Surrogate-model predictions

* ZnTe (F-43m), Al migration by the interstitial mechanism, zinc-blende, charge +1: surrogate HSE06 hopping barrier for long-range diffusion 0.99 eV
* Al2O3, Ta_Al–V_Al complex in charge state -1, corundum: ML-predicted HSE06 energy barrier for diffusion (excluding formation) 2.73 eV